Surrogate-model predictions for known or invented materials (not first-principles results).

We ran ML-hybrid DFT (HSE06) on LiCrSrS₄ (space group Imma) and found that its predicted electronic band gap is 0.00 eV.

We ran ML-hybrid DFT (HSE06) on CeCr3(BTe3)4 (space group R32) and found that its predicted electronic band gap is 0.14 eV.

We ran ML-hybrid DFT (HSE06) on MgNiAs4O8 (space group Pc) and found that its predicted electronic band gap is 3.99 eV.

We ran ML-evGW0 on CsRbAu₂ (space group Amm2) and found that its predicted electronic band gap is 0.80 eV.

We ran ML-QSGW on GeTeS (space group P212121) and found that its predicted electronic band gap is 2.31 eV.

When AuLaF₆ (space group F4̄3m) is calculated with ML-hybrid DFT (HSE06), the predicted electronic band gap is 3.92 eV.

We ran ML-hybrid DFT (HSE06) on Pb2PdFeSi4O12 (space group Pnma) and found that its predicted electronic band gap is 2.92 eV.

When BaTi₆Mn₄N₉ (space group Pmmn) is calculated with ML-hybrid DFT (HSE06), the predicted electronic band gap is 0.00 eV.

When Cs2LiYbO3 (space group C2) is calculated with ML-hybrid DFT (HSE06), the predicted electronic band gap is 3.98 eV.

We ran ML-HSE06 with spin-orbit coupling on BaSnAs₂ (space group I4/mcm) and found that its predicted electronic band gap is 0.16 eV.

We ran ML-hybrid DFT (HSE06) on RbAc3SiTe3 (space group P21/m) and found that its predicted electronic band gap is 0.37 eV.

When La₄ScTe₇ (space group Cm) is calculated with ML-hybrid DFT (HSE06), the predicted electronic band gap is 0.00 eV.

When CaNi(TeO₄)₂ (space group R3̄) is calculated with ML-hybrid DFT (HSE06), the predicted electronic band gap is 3.33 eV.

We ran ML-hybrid DFT (HSE06) on TlRh(SO₄)₂F₂ (space group P2₁/c) and found that its predicted electronic band gap is 2.76 eV.

When CdGe₂I₆ (space group R3̄) is calculated with ML-hybrid DFT (HSE06), the predicted electronic band gap is 2.75 eV.

When Li₂C₃ (space group C2/m) is calculated with ML-GW (G₀W₀@r²SCAN), the predicted electronic band gap is 2.54 eV.

We ran ML-hybrid DFT (HSE06) on BaAl₄Sb₂O₁₂ (space group P2₁) and found that its predicted electronic band gap is 5.13 eV.

When Cs₂LiCuCl₄ (space group Fddd) is calculated with ML-hybrid DFT (HSE06), the predicted electronic band gap is 4.37 eV.

When Al3GaSnSe4 (space group Pna21) is calculated with ML-hybrid DFT (HSE06), the predicted electronic band gap is 2.35 eV.

When Ba2Ag5Rh3F25 (space group C2/c) is calculated with ML-hybrid DFT (HSE06), the predicted electronic band gap is 0.12 eV.

When Hg₃Cd₃Zn₂S₈ (space group R3m) is calculated with ML-hybrid DFT (HSE06), the predicted electronic band gap is 1.46 eV.

We ran ML-GW (G₀W₀@r²SCAN) on MgAl₂SnN₄ (space group I4̄2m) and found that its predicted electronic band gap is 3.92 eV.

We ran ML-hybrid DFT (HSE06) on BeMnSiO₄(OH) (space group P2₁/c) and found that its predicted electronic band gap is 3.43 eV.

We ran ML-DD-RSH-CAM with spin-orbit coupling on sodium hexachlorozirconate (space group R3̄) and found that its predicted electronic band gap is 7.15 eV.